Machine-learning estimates, not calculations

| crystal | theory | remark | work of separation [J m-2] |
|---|---|---|---|
| Pnnm NiSb2(101) on P6322 BaAl2O4(0001) | estimated r2SCAN+rVV10 | this method failed a lab check: work of separation | 0.58 |
| tetragonal CuAu(101)/orthorhombic IrSi(011) stack | estimated r2SCAN+rVV10 | - | 2.62 |
| C2/m Ga4GeO8(001) on I-42d ZnSnSb2(110) | estimated r2SCAN+rVV10 | - | 1.11 |
| cubic MgAl2O4(110)/rhombohedral BaTiO3(11-20) stack | estimated r2SCAN+rVV10 | - | 2.65 |